Estimates, from a fitted model

For each compound: ML-estimated band-gap energy [electronvolts]; ML-estimated indentation hardness [GPa]
Sc2O2.82S0.18, 4.92 10.6
CdGeAg2Se4, 1.42 1.48
lead disulfide (PbS2), 1.08 1.59
Rb6Hf2Hg9Se16, 1.65 0.82
Zn0.993Mn0.007S, 3.68 1.97
Cs2Hg2PdCl8, 2.53 0.77
Sr2GeS3.92Te0.08, 2.88 2.44
MgBeTe2 (I-42d, no. 122), 3.09 2.32
InSb0.6Al0.4S3, 2.02 1.60
Fe3Sb4S9, 0.85 1.58
Zn0.2Cd2.8P2, 0.78 2.37
TaAg0.99Cu0.01Se2O7, 3.45 3.73
TbMg2H7, 3.17 4.43
LiCrSn2Te6, 0.15 1.53
H2S1.98Te0.02O7, 6.59 1.43
Al0.4Br4Ga0.6Rb, 4.52 0.64
SnS1.68Se0.32, 1.93 2.11
Er3InS6, 2.21 3.59
Al5CuS8, 2.87 4.78
CuCr1.3Sn0.7S4, 0.85 3.77
Li2TiMoO6, 3.18 4.96
Yb(TaO2)2, 0.55 12.6
EuCdSiSe4, 2.42 2.11
VRhP, 0.14 7.9